{"formula": "ScGaHfO5", "sg": "C2/c, No. 15", "xc": "ML-r2SCAN meta-GGA", "electronic dielectric permittivity εel (r2SCAN meta-GGA)": 4.0}
{"formula": "BaSrCdAs2", "sg": "Cmc21", "xc": "ML-HSE06 hybrid DFT", "electronic dielectric constant": 9}